Estimates for ideal, clean interfaces

Sc2S3(001) on a SrO2(001) substrate was studied in estimated r²SCAN+rVV10, where its work of separation equals 0.7 J m⁻².